Machine-learning estimates, not calculations

ML-predicted r2SCAN+rVV10 run on Pd4Se(001) covered by cubic La(100) finished: work per unit area to separate the interface into two free surfaces = 4.17 J/m²
ML-predicted r2SCAN+rVV10 run on cubic ZnS(111)A covered by WN(0001) (remark: this method failed a lab check: work of separation) finished: work per unit area to separate the interface into two free surfaces = 1.93 J/m²
ML-predicted r2SCAN+rVV10 run on tetragonal YSi2(103) covered by NdCd(100) finished: work per unit area to separate the interface into two free surfaces = 2.26 J/m²
ML-predicted r2SCAN+rVV10 run on Co(0001)/CaO(110) interface (remark: this method failed a lab check: a work of adhesion's change between two substrates) finished: reversible work per unit area to separate the interface into two free surfaces = 1.62 J/m²
ML-predicted r2SCAN+rVV10 run on TaB(010) covered by Ru(0001) finished: work per unit area to separate the interface into two free surfaces = 6.04 J/m²
ML-predicted r2SCAN+rVV10 run on ilmenite-type CaSnO3(01-12) covered by Pd3Sn(110) (remark: this method failed a lab check: work of separation) finished: work per unit area to separate the interface into two free surfaces = 1.35 J/m²
ML-predicted r2SCAN+rVV10 run on Pd2Ge(11-21) covered by PrB6(111) finished: work per unit area to separate the interface into two free surfaces = 1.87 J/m²
ML-predicted r2SCAN+rVV10 run on LuTaO4(010) covered by Be(0001) (remark: this method failed a lab check: work of separation) finished: work per unit area to separate the interface into two free surfaces = 0.56 J/m²
ML-predicted r2SCAN+rVV10 run on PdSi(011) covered by IrSi(011) finished: work per unit area to separate the interface into two free surfaces = 3.58 J/m²
ML-predicted r2SCAN+rVV10 run on Nd2O3(0001) covered by YOF(0001) finished: work per unit area to separate the interface into two free surfaces = 1.43 J/m²
ML-predicted r2SCAN+rVV10 run on SrGa4(103) covered by Ta2N(11-2-1) finished: work per unit area to separate the interface into two free surfaces = 2.23 J/m²
ML-predicted r2SCAN+rVV10 run on Fm-3m Fe3Al(100) on F-43m TiNiSn(110) (remark: this method failed a lab check: work of separation) finished: work per unit area to separate the interface into two free surfaces = 3.44 J/m²
ML-predicted r2SCAN+rVV10 run on SrSnO3(010) covered by ZrSi2(010) (remark: this method failed a lab check: work of separation) finished: work per unit area to separate the interface into two free surfaces = 2.92 J/m²
ML-predicted r2SCAN+rVV10 run on Cmcm SrSn(010) on Cmcm LaRh(001) finished: work per unit area to separate the interface into two free surfaces = 1.1 J/m²
ML-predicted r2SCAN+rVV10 run on Pm-3m MgAu(100) on P6/mmm YGa2(10-11) finished: work per unit area to separate the interface into two free surfaces = 2.16 J/m²
ML-predicted r2SCAN+rVV10 run on FeNi3(111) covered by SrSn(010) finished: work per unit area to separate the interface into two free surfaces = 1.8 J/m²
ML-predicted r2SCAN+rVV10 run on Fe3C(110) covered by YRh2(111) finished: work per unit area to separate the interface into two free surfaces = 3.12 J/m²
ML-predicted r2SCAN+rVV10 run on Th(100) covered by HoTl(100) finished: work per unit area to separate the interface into two free surfaces = 2.33 J/m²
ML-predicted r2SCAN+rVV10 run on Cs2ZrCl6(110) covered by Cu(100) (remark: this method failed a lab check: work of separation) finished: work per unit area to separate the interface into two free surfaces = 0.34 J/m²
ML-predicted r2SCAN+rVV10 run on LuIr2(110) covered by TbZn(100) finished: work per unit area to separate the interface into two free surfaces = 4.31 J/m²
ML-predicted r2SCAN+rVV10 run on Ru(10-10) covered by Cu3Sn(021) finished: work per unit area to separate the interface into two free surfaces = 4.21 J/m²
ML-predicted r2SCAN+rVV10 run on hexagonal MoS2(0001) covered by Hf2Ge(112) (remark: this method failed a lab check: work of separation) finished: work per unit area to separate the interface into two free surfaces = 1.29 J/m²
ML-predicted r2SCAN+rVV10 run on Pd2B(101) covered by Hf5Te4(110) finished: work per unit area to separate the interface into two free surfaces = 1.89 J/m²
ML-predicted r2SCAN+rVV10 run on Im-3m Ta(110) on I-43d Bi4Si3O12(110) (remark: this method failed a lab check: work of separation) finished: work per unit area to separate the interface into two free surfaces = 2.88 J/m²
ML-predicted r2SCAN+rVV10 run on Pnma IrSi(011) on Pnma PtSi(011) finished: work per unit area to separate the interface into two free surfaces = 3.69 J/m²
ML-predicted r2SCAN+rVV10 run on SmRh(111) covered by Ni3Si(110) finished: work per unit area to separate the interface into two free surfaces = 3.71 J/m²
ML-predicted r2SCAN+rVV10 run on hexagonal BN(0001) covered by ThOTe(001) finished: work per unit area to separate the interface into two free surfaces = 0.29 J/m²
ML-predicted r2SCAN+rVV10 run on Ru5Si3(010) covered by WB2(0001) finished: work per unit area to separate the interface into two free surfaces = 5.43 J/m²
ML-predicted r2SCAN+rVV10 run on Ca(001)/YF3(111) interface (remark: this method failed a lab check: a work of adhesion's change between two substrates) finished: reversible work per unit area to separate the interface into two free surfaces = 1.01 J/m²
ML-predicted r2SCAN+rVV10 run on Ru(0001)/Al-ended Ti2AlN(0001) interface (remark: this method has passed no lab check, and failed one on pairs that react) finished: reversible work per unit area to separate the interface into two free surfaces = 4.41 J/m²
ML-predicted r2SCAN+rVV10 run on RuAl(110) covered by CoSi(100) finished: work per unit area to separate the interface into two free surfaces = 4.15 J/m²
ML-predicted r2SCAN+rVV10 run on ZrH2(101) covered by Hf2Si(211) finished: work per unit area to separate the interface into two free surfaces = 2.71 J/m²